Estimated by a model fitted to DFT

barium metaniobate (010)/Sr2PdO3(001) by estimated r2SCAN+rVV10 -> work of separation 0.6 J/m²
copper germanium sulfide (010)/Na2PtO2(010) by estimated r2SCAN+rVV10 -> work of separation 0.8 J/m²
calcium dialuminate (110)/rhombohedral indium monoselenide (0001) by estimated r2SCAN+rVV10 -> work of separation 0.4 J/m²
trimolybdenum silicide (100)/cadmium metaarsenate (10-10) by estimated r2SCAN+rVV10 (remark: this method failed a lab check: work of separation) -> work of separation 3.5 J/m²
Ir2Si(010)/tantalum diboride (10-11) by estimated r2SCAN+rVV10 -> work of separation 3.6 J/m²
Pm-3m VIr3(111) on Fm-3m Rb2S(111) by estimated r2SCAN+rVV10 (remark: this method failed a lab check: work of separation) -> work of separation 0.8 J/m²
Cu15Si4(110)/rubidium auride (110) by estimated r2SCAN+rVV10 (remark: this method failed a lab check: work of separation) -> work of separation 1.3 J/m²
Cmcm ZrSi(001) on R-3m RbHoO2(10-14) by estimated r2SCAN+rVV10 (remark: this method failed a lab check: work of separation) -> work of separation 1.1 J/m²